Surrogate-model predictions

{"compound": "3C-SiC", "system": "nearest-neighbour pair of one N atom in place of a host C atom and the In-on-Si substitution", "method": "surrogate HSE06", "binding energy (positive if they attract) (between neutral defects) [eV]": 3.07}